Approximate values from a learned model for known or invented materials.

Calculations on a Eu atom occupying a Sn lattice site in half-Heusler HfPtSn (under the most favorable growth conditions for the defect) with ML-r2SCAN with HSE06 band edges (remark: further charges may be stable) yield a formation energy with Fermi level at valence band top (charge -1) of 2.76 eV.

With ML-r2SCAN+rVV10 with HSE06 band edges, we obtain for a Ta atom occupying a Mg lattice site in magnesium telluride (MgTe) (space group #194) (under the most favorable growth conditions for the defect) (remark: further charges may be stable) a formation energy with Fermi level at valence band top (charge -1) of 3.16 eV.

Calculations on a Si antisite on the Se site in silicon(IV) selenide (SiSe2) (space group #160) (under the most favorable growth conditions for the defect) with ML-r2SCAN+rVV10 with HSE06 band edges (remark: further charges may be stable) yield a formation energy with Fermi level at valence band top (charge -1) of 3.35 eV.

Calculations on a Nb atom occupying a Mo lattice site in ordered W0.5Mo0.5S2 (space group #187) (under the most favorable growth conditions for the defect) with ML-r2SCAN+rVV10 with HSE06 band edges (remark: further charges may be stable) yield a formation energy with Fermi level at valence band top (charge -1) of 0.34 eV.

With ML-r2SCAN+rVV10 with HSE06 band edges, we obtain for an Ag antisite on the In site in Ag2InAlSe4 (space group #82) (under the most favorable growth conditions for the defect) (remark: further charges may be stable) a formation energy with Fermi level at valence band top (charge -1) of 1.73 eV.

With ML-r2SCAN+rVV10 with HSE06 band edges, we obtain for the H interstitial in Mg2Sn2As3P (space group #5) (under the most favorable growth conditions for the defect) (remark: further charges may be stable) a formation energy with Fermi level at valence band top (charge -1) of 3.01 eV.

Calculations on a Mg atom occupying an Y lattice site in YSc3Se6 (space group #11) (under the most favorable growth conditions for the defect) with ML-r2SCAN with HSE06 band edges (remark: further charges may be stable) yield a formation energy with Fermi level at valence band top (charge -1) of 1.04 eV.

Calculations on a Br monovacancy in calcium dibromide (CaBr2) (space group #225) (under the most favorable growth conditions for the defect) with ML-r2SCAN with HSE06 band edges (remark: further charges may be stable) yield a formation energy with Fermi level at valence band top (charge -1) of 6.31 eV.

With ML-r2SCAN+rVV10 with HSE06 band edges, we obtain for a vanadium atom occupying a Zn lattice site in CdZn4Te4Se (space group #44) (under the most favorable growth conditions for the defect) (remark: further charges may be stable) a formation energy with Fermi level at valence band top (charge -1) of 3.54 eV.

Calculations on a P atom occupying a S lattice site in strontium trisulfide (SrS3) (space group #113) (under the most favorable growth conditions for the defect) with ML-r2SCAN with HSE06 band edges (remark: further charges may be stable) yield a formation energy with Fermi level at valence band top (charge -1) of 3.17 eV.

With ML-r2SCAN+rVV10 with HSE06 band edges, we obtain for a Li atom occupying a Cd lattice site in Cd4BeSe5 (space group #82) (under the most favorable growth conditions for the defect) (remark: further charges may be stable) a formation energy with Fermi level at valence band top (charge -1) of 1.20 eV.

With ML-r2SCAN with HSE06 band edges, we obtain for Zn on Sr's site in Sr2ZnN2 (space group I4/mmm) (in the growth that favours it most) (remark: further charges may be stable) a formation energy with Fermi level at valence band top (charge -1) of 4.37 eV.

With ML-r2SCAN with HSE06 band edges, we obtain for N on P's site in IrPTe (space group Pbca) (in the growth that favours it most) (remark: further charges may be stable) a formation energy with Fermi level at valence band top (charge -1) of 4.96 eV.

With ML-r2SCAN with HSE06 band edges, we obtain for a Ga monovacancy in GaLaAs2 (space group #122) (under the most favorable growth conditions for the defect) (remark: further charges may be stable) a formation energy with Fermi level at valence band top (charge -1) of 1.81 eV.

Calculations on a F atom occupying an O lattice site in La2WO6 (space group #31) (under the most favorable growth conditions for the defect) with ML-r2SCAN with HSE06 band edges (remark: further charges may be stable) yield a formation energy with Fermi level at valence band top (charge -1) of 5.05 eV.

Calculations on interstitial H in BaNaCr3O7F7 (space group P-1) (in the growth that favours it most) with ML-r2SCAN with HSE06 band edges (remark: further charges may be stable) yield a formation energy with Fermi level at valence band top (charge -1) of 5.26 eV.

Calculations on Ag vacancy in Ag3Sn2Si3P6 (space group I-43m) (in the growth that favours it most) with ML-r2SCAN with HSE06 band edges (remark: further charges may be stable) yield a formation energy with Fermi level at valence band top (charge -1) of 0.08 eV.

Calculations on the H interstitial in scheelite lanthanum orthoniobate (under the most favorable growth conditions for the defect) with ML-r2SCAN with HSE06 band edges (remark: further charges may be stable) yield a formation energy with Fermi level at valence band top (charge -1) of 6.10 eV.

With ML-r2SCAN+rVV10 with HSE06 band edges, we obtain for a Ti atom occupying a Nb lattice site in Cu6NbVTe8 (space group #111) (under the most favorable growth conditions for the defect) (remark: further charges may be stable) a formation energy with Fermi level at valence band top (charge -1) of 0.41 eV.

With ML-r2SCAN with HSE06 band edges, we obtain for In on Sr's site in Sr2InGaO5 (space group Imma) (in the growth that favours it most) (remark: further charges may be stable) a formation energy with Fermi level at valence band top (charge -1) of 4.49 eV.

With ML-r2SCAN with HSE06 band edges, we obtain for the F self-interstitial in gamma-sodium hexafluorozirconate(IV) (under the most favorable growth conditions for the defect) (remark: further charges may be stable) a formation energy with Fermi level at valence band top (charge -1) of 4.53 eV.

With ML-r2SCAN with HSE06 band edges, we obtain for Si on B's site in BaGa(BO3)F2 (space group P63/m) (in the growth that favours it most) (remark: further charges may be stable) a formation energy with Fermi level at valence band top (charge -1) of 8.53 eV.

With ML-r2SCAN+rVV10 with HSE06 band edges, we obtain for the H interstitial in Ag2Fe2TeSe3 (space group #5) (under the most favorable growth conditions for the defect) (remark: further charges may be stable) a formation energy with Fermi level at valence band top (charge -1) of 2.45 eV.

With ML-r2SCAN with HSE06 band edges, we obtain for Ce on Na's site in NaBeP (space group P4/nmm) (in the growth that favours it most) (remark: further charges may be stable) a formation energy with Fermi level at valence band top (charge -1) of 5.04 eV.

Calculations on a Sn atom occupying a Bi lattice site in BiCuPdSe3 (space group #19) (under the most favorable growth conditions for the defect) with ML-r2SCAN with HSE06 band edges (remark: further charges may be stable) yield a formation energy with Fermi level at valence band top (charge -1) of 0.90 eV.

Calculations on the F self-interstitial in CaGeF6 (space group #148) (under the most favorable growth conditions for the defect) with ML-r2SCAN with HSE06 band edges (remark: further charges may be stable) yield a formation energy with Fermi level at valence band top (charge -1) of 5.32 eV.

With ML-r2SCAN with HSE06 band edges, we obtain for a F atom occupying a Se lattice site in AgBiSeCl2 (space group #63) (under the most favorable growth conditions for the defect) (remark: further charges may be stable) a formation energy with Fermi level at valence band top (charge -1) of 2.76 eV.

Calculations on N on Te's site in InSiTe3 (space group C2/m) (in the growth that favours it most) with ML-r2SCAN+rVV10 with HSE06 band edges (remark: further charges may be stable) yield a formation energy with Fermi level at valence band top (charge -1) of 3.71 eV.

Calculations on the H interstitial in NaPrTe2 (space group #227) (under the most favorable growth conditions for the defect) with ML-r2SCAN+rVV10 with HSE06 band edges (remark: further charges may be stable) yield a formation energy with Fermi level at valence band top (charge -1) of 2.77 eV.

With ML-r2SCAN with HSE06 band edges, we obtain for a Ga atom occupying an Al lattice site in aluminium nitride (AlN) (space group #186) (under the most favorable growth conditions for the defect) (remark: further charges may be stable) a formation energy with Fermi level at valence band top (charge -1) of 6.31 eV.

With ML-r2SCAN+rVV10 with HSE06 band edges, we obtain for Al on Si's site in SiS2 (space group P21/c) (in the growth that favours it most) (remark: further charges may be stable) a formation energy with Fermi level at valence band top (charge -1) of 2.21 eV.